Surrogate-model predictions

| compound | theory | work of separation per unit area [J/m2] |
|---|---|---|
| hcp Er(0001) deposited on α-Pt2Si(101) | estimated r2SCAN+rVV10 | 3.99 |
| orthorhombic P(010) deposited on orthorhombic SrSnO3(001) | estimated r2SCAN+rVV10 | 0.63 |
| Fm-3m ThSe(100) on P63/mmc Ti(0001) | estimated r2SCAN+rVV10 | 2.32 |
| L12 NbRh3(110) deposited on cubic TmAu(110) | estimated r2SCAN+rVV10 | 3.81 |